Surrogate-model predictions

At the ML-r2SCAN+rVV10 level, TaIr3(100) [Pm-3m] grown on MoP(10-10) [P-6m2] shows a separation work of 4.56 J/m2. At the ML-r2SCAN+rVV10 level, P63/mmc Ti(10-11) on Pm-3m PrCd(111) shows a separation work of 2.64 J/m2. At the ML-r2SCAN+rVV10 level, Ni3Si(100) [Pm-3m] grown on TmN(100) [Fm-3m] (remark: this method failed a lab check: work of separation) shows a separation work of 3.22 J/m2. According to ML-r2SCAN+rVV10, WSi2(101) [I4/mmm] grown on AgCuS(100) [Cmcm] (remark: this method failed a lab check: work of separation) has a separation work of 1.83 J/m2. At the ML-r2SCAN+rVV10 level, FePt(001) [P4/mmm] grown on TiPtSn(100) [F-43m] (remark: this method failed a lab check: work of separation) shows a separation work of 3.79 J/m2. At the ML-r2SCAN+rVV10 level, I-43m Pd16S7(110) on Fm-3m Au(110) shows a separation work of 2.38 J/m2. According to ML-r2SCAN+rVV10, P4/mbm Nb3B2(110) on Fm-3m HoN(100) (remark: this method failed a lab check: work of separation) has a separation work of 2.76 J/m2. According to ML-r2SCAN+rVV10, P-6m2 WC(10-11) on P63/mcm Zr5Al3C(10-10) has a separation work of 3.99 J/m2. At the ML-r2SCAN+rVV10 level, HfB2(10-11) [P6/mmm] grown on K2Pt(110) [Fm-3m] (remark: this method failed a lab check: work of separation) shows a separation work of 1.57 J/m2. At the ML-r2SCAN+rVV10 level, Ni2Ge(101) [Pnma] grown on CaGa4O7(100) [C2/c] (remark: this method failed a lab check: work of separation) shows a separation work of 1.7 J/m2. At the ML-r2SCAN+rVV10 level, Ag(111) [Fm-3m] grown on Fe3Al(100) [Fm-3m] shows a separation work of 2.53 J/m2. According to ML-r2SCAN+rVV10, Rh(111) on WO3(−101) (monoclinic tungsten trioxide structure) (remark: this method failed a lab check: a work of adhesion's change between two substrates) has an ideal work of separation (W_sep) of 0.78 J/m2. According to ML-r2SCAN+rVV10, P6/mmm AlB2(10-11) on I-4 Zr3Te(101) has a separation work of 2.54 J/m2. According to ML-r2SCAN+rVV10, WSe2(0001) [P63/mmc] grown on KAgO(101) [I4/mmm] has a separation work of 0.25 J/m2. At the ML-r2SCAN+rVV10 level, Ti5Se4(110) [I4/m] grown on NbGa3(001) [I4/mmm] shows a separation work of 1.47 J/m2. According to ML-r2SCAN+rVV10, YMg(100) [Pm-3m] grown on BaZnF4(110) [Cmc21] (remark: this method failed a lab check: work of separation) has a separation work of 2.35 J/m2. At the ML-r2SCAN+rVV10 level, MoO2(101) [P42/mnm] grown on Ni3Si(111) [Pm-3m] shows a separation work of 2.19 J/m2. According to ML-r2SCAN+rVV10, Pm-3m SrMg(110) on P63/mmc Hf(10-11) has a separation work of 1.88 J/m2. According to ML-r2SCAN+rVV10, Pd7Se2(10-1) [P21/c] grown on TiSi2(010) [Cmcm] has a separation work of 3.5 J/m2. According to ML-r2SCAN+rVV10, NdB6(111) [Pm-3m] grown on Na(111) [Im-3m] has a separation work of 0.97 J/m2. At the ML-r2SCAN+rVV10 level, Pm-3m SmRh(111) on P63/mmc K3As(0001) (remark: this method failed a lab check: work of separation) shows a separation work of 1.1 J/m2. According to ML-r2SCAN+rVV10, Co(100) [Fm-3m] grown on CsPbF3(100) [Pm-3m] (remark: this method failed a lab check: work of separation) has a separation work of 0.57 J/m2. According to ML-r2SCAN+rVV10, P-6m2 MoP(10-11) on P42/ncm AuBr(001) (remark: this method failed a lab check: work of separation) has a separation work of 0.95 J/m2. According to ML-r2SCAN+rVV10, Im-3m Fe(100) on P-3m1 AgScSe2(0001) (remark: this method failed a lab check: work of separation) has a separation work of 1.3 J/m2.